crystal & symmetry & system & functional & remark & (1+/0) thermodynamic transition level above the valence band edge [eV] \\
\hline
EuLu2O4 & No. 62 & H_i & ML-HSE06 & further charges may be stable & 1.10 \\
low-temperature Ru2Ge3 & - & P_Ge & ML-r2SCAN with HSE06 band edges & further charges may be stable & 0.86 \\
Cd2GeP4 & No. 62 & Sr_P & ML-DD-RSH-CAM & further charges may be stable & 0.51 \\
tin disulfide & No. 164 & Sb_Sn & ML-DD-RSH-CAM & further charges may be stable & 1.80 \\
In4AgTeAsS7 & No. 87 & Li_i & ML-DD-RSH-CAM & further charges may be stable & 1.59 \\
cobalt phosphoselenide & No. 198 & P_i & ML-r2SCAN with HSE06 band edges & further charges may be stable & 0.97 \\
La3CuGeSe7 & No. 173 & Zr_La & ML-HSE06 & further charges may be stable & 1.66 \\
silver indium sulfide & No. 122 & S_In & ML-r2SCAN with HSE06 band edges & further charges may be stable & 0.44 \\